{"formula": "K2CuInCl6", "sg": "Fm-3m", "xc": "ML-r²SCAN+rVV10", "conduction-band effective mass [m₀]": 0.29}
{"formula": "Ho5RhAu9", "sg": "I4mm", "case": "(100) surface", "xc": "ML-r²SCAN", "specific surface energy [J m⁻²]": 1.24}
{"formula": "2L-CoPSe3", "xc": "ML-r²SCAN+rVV10", "remark": "this method failed a lab check", "work of separation W_sep [J m⁻²]": 0.296}
{"formula": "In0.1875Ga0.8125As0.1875Sb0.8125/AlSb0.625As0.375 heterojunction on GaSb(001)", "xc": "ML-HSE06+SOC", "remark": "this method failed a lab check", "conduction-band offset (AlAs0.375Sb0.625 minus In0.1875Ga0.8125As0.1875Sb0.8125) [eV]": 0.49}